| Compound | Symmetry | Case | Method | Remark | Result |
|---|---|---|---|---|---|
| trigonal CaCoRuO6 | P312, No. 149 | - | ML-r2SCAN+U | - | compression modulus 112 GPa |
| hexagonal Y2OS(10-10) slab | P6_3/mmc, No. 194 | - | ML-r2SCAN+rVV10 | - | electron work function 2.94 eV |
| film of lead(001) on orthorhombic perovskite-structured yttrium orthoaluminate (010) | - | - | ML-r2SCAN+rVV10 with HSE06 band edges | - | n-type Schottky barrier height 3.74 eV |
| interface of Al0.125Ga0.875As0.375Sb0.625 with In0.6875Ga0.3125P, pseudomorphic on GaSb(001) | - | - | ML-HSE06 with spin–orbit coupling | this method failed a lab check | VBO (Al0.125Ga0.875As0.375Sb0.625 relative to In0.6875Ga0.3125P) 0.54 eV |
| interface of tin with In0.125Ga0.875As, pseudomorphic on InP(001) | - | - | ML-HSE06 with spin–orbit coupling | this method failed a lab check | VBO (Sn relative to In0.125Ga0.875As) 0.38 eV |
| ThSbTe | P4/nmm | (001) surface | ML-r2SCAN+rVV10 | - | electron work function 3.96 eV |
| NaBi3O4Cl2 | Amm2 | interstitial H | ML-r2SCAN with HSE06 band edges | further charges may be stable | trap level Et − Ev (0/+) 3.17 eV |
| monoclinic Ba12Co6Ga | P2_1/c, No. 14 | - | ML-r²SCAN | - | ΔHf 0.13 eV atom⁻¹ |
| Ge/Si0.78125Ge0.21875 on Ge(110) | - | - | ML-HSE06 with spin–orbit coupling | this method failed a lab check | VBO (Ge relative to Si0.78125Ge0.21875) 0.46 eV |
| film of cubic PrHg(110) on orthorhombic yttrium borate (100) | - | - | ML-r2SCAN+rVV10 with HSE06 band edges | this method failed a lab check; 4f levels left out | n-type Schottky barrier height 2.21 eV |
| C26H31NO3 | P1 | interstitial O | ML-HSE | further charges may be stable | trap level Et − Ev (0/+) 0.37 eV |
| tetragonal Li2MgNi | P4mm, No. 99 | - | ML-r²SCAN | - | ΔHf 0.01 eV atom⁻¹ |
| BaSi6/AlGaSb2(110) contact | - | - | ML-r²SCAN | - | interfacial energy -0.25 J m-2 |
| SnW electrode on alumina | - | - | ML-r²SCAN | a learned potential made the glass | W_sep (unrelaxed) 0.35 J m-2 |
| Ti | P63/mmc | dilute Mn solute | ML-r²SCAN | - | enthalpy of dissolution of the solute from its elemental form 0.12 eV |
| crystalline Ta3TiN4 on amorphous ZrO2 | - | - | ML-r²SCAN | a learned potential made the glass; this method failed a lab check | effective work function 3.97 eV |